| crystal | space group | theory | remark | result |
|---|---|---|---|---|
| Zr2Sn4Ta2O13 | P1 | ML-DFT (r2SCAN) | - | predicted band gap 1.83 eV |
| LaY6Nb3Ge2Ru9 | Pm | ML-DFT (r2SCAN) | - | predicted band gap 0.00 eV |
| Pt3Y/amorphous ZrO2 interface | - | ML-DFT (r2SCAN) | a learned potential made the glass | unrelaxed work of separation 2.55 J/m² |
| HfGeO4(112)–NiAl(110) interface | - | ML-r2SCAN+rVV10 | this method failed a lab check | work of separation 1.82 J/m² |
| cubic GeS4Y4 | No. 205 | ML-DFT (r2SCAN) | - | mean linear thermal expansion at 300 K 9.9 ppm/K |
| a-(Ta2O5)0.406(HfO2)0.391(PbO)0.159(Sc2O3)0.043 | - | ML-r2SCAN+rVV10 | a learned potential made the glass | density 8.06 g/cm³ |
| orthorhombic BaO4Ra | No. 65 | ML-hybrid DFT (HSE06) | - | predicted band gap 3.82 eV |
| BaFe2Bi9 | P6/mmm | ML-DFT (r2SCAN) | without LO-TO splitting | highest zone-center phonon frequency 196 cm-1 |
| In(101) on Pb-ended PbTiO3(100) (tetragonal perovskite structure) | - | ML-r2SCAN+rVV10 with HSE06 band edges | - | electron barrier 1.08 eV |
| rhombohedral ZnTiO3(0001)/cubic LaCd(100) | - | ML-r2SCAN+rVV10 | this method failed a lab check | work of separation 3.01 J/m² |
| crystalline Ta3Lu/amorphous ZrO2 interface, with 2 interfacial O atoms per nm² | - | ML-DFT (r2SCAN) | a learned potential made the glass | unrelaxed work of separation 4.16 J/m² |
| tetragonal Al3CrCu12Zn4 | No. 139 | ML-DFT (r2SCAN) | - | formation energy -0.10 eV/atom |